Estimated by a model fitted to DFT

We ran ML-r²SCAN+rVV10 on Fm-3m Cu(100) on C2/c Cu6Sn5(100) and found that its ideal work of separation is 2.53 J/m2. We ran ML-r²SCAN+rVV10 on Fm-3m Pd(110) on Pm-3m ScAl3(100) and found that its ideal work of separation is 4.52 J/m2. We ran ML-r²SCAN+rVV10 on P63/mmc Nb2GaC(0001) on Pm-3m Ni3Si(111) and found that its ideal work of separation is 4.94 J/m2. We ran ML-r²SCAN+rVV10 on NbRh₃(110) on top of AgScO₂(011̄2) (remark: this method failed a lab check: work of separation) and found that its ideal work of separation is 2.08 J/m2. When Pm-3m TmMg(100) on Fm-3m LuN(100) is calculated with ML-r²SCAN+rVV10 (remark: this method failed a lab check: work of separation), the ideal work of separation is 1.86 J/m2. When P63/mcm Hf5Al3N(10-11) on P63/mmc Be(0001) is calculated with ML-r²SCAN+rVV10, the ideal work of separation is 2.86 J/m2. We ran ML-r²SCAN+rVV10 on Cu(100) on top of Na₃P(0001) (remark: this method failed a lab check: work of separation) and found that its ideal work of separation is 1.13 J/m2. We ran ML-r²SCAN+rVV10 on TaS₃(102̄) on top of BaSe(100) (remark: this method failed a lab check: work of separation) and found that its ideal work of separation is 0.29 J/m2. When RuO₂(110) on top of BP(100) is calculated with ML-r²SCAN+rVV10 (remark: this method failed a lab check: work of separation), the ideal work of separation is 3.43 J/m2. We ran ML-r²SCAN+rVV10 on Sr₃Sn₂O₇(100) on top of BaZrO₃(100) and found that its ideal work of separation is 2.66 J/m2. We ran ML-r²SCAN+rVV10 on Au(001) on top of WC-terminated W₂C(110) (remark: this method has passed no lab check, and failed one on pairs that react) and found that its ideal work of separation is 3.06 J/m2. When V(110) on ZnTiO3(10−14) (ilmenite structure) is calculated with ML-r²SCAN+rVV10 (remark: this method failed a lab check: a work of adhesion's change between two substrates), the ideal work of separation is 3.18 J/m2. When SrMg(110) on top of HoS(100) is calculated with ML-r²SCAN+rVV10, the ideal work of separation is 0.94 J/m2. We ran ML-r²SCAN+rVV10 on ZnGa₂Te₄(100) on top of SrS(100) and found that its ideal work of separation is 0.32 J/m2. We ran ML-r²SCAN+rVV10 on CdP₂(100) on top of CdZnTe₂(100) [zincblende (110)] and found that its ideal work of separation is 0.47 J/m2. We ran ML-r²SCAN+rVV10 on P6/mmm SrPd5(11-21) on P63/m Nb3S4(10-10) and found that its ideal work of separation is 2.02 J/m2. We ran ML-r²SCAN+rVV10 on I4/mcm Cr5B3(001) on Pm-3m CoGa(110) and found that its ideal work of separation is 4.65 J/m2. When LaMg₃(111) on top of CsN₃(110) is calculated with ML-r²SCAN+rVV10 (remark: this method failed a lab check: work of separation), the ideal work of separation is 0.5 J/m2. When SrMg₂Bi₂(0001) on top of K₃Sb(0001) is calculated with ML-r²SCAN+rVV10, the ideal work of separation is 0.61 J/m2. We ran ML-r²SCAN+rVV10 on Al(100) on top of MnSb(101̄1) and found that its ideal work of separation is 1.95 J/m2. When rhombohedral LaAlO₃(0001) on top of SrIn₂P₂(0001) is calculated with ML-r²SCAN+rVV10, the ideal work of separation is 1.04 J/m2. We ran ML-r²SCAN+rVV10 on Fm-3m Ni(111) on Pm-3m MgAg(110) and found that its ideal work of separation is 2.98 J/m2. When Pmmn CuTe(001) on I4/mcm Ta2Ni(211) is calculated with ML-r²SCAN+rVV10, the ideal work of separation is 2.13 J/m2. We ran ML-r²SCAN+rVV10 on ZrB₂(112̄0) on top of ScSb(100) and found that its ideal work of separation is 2.06 J/m2.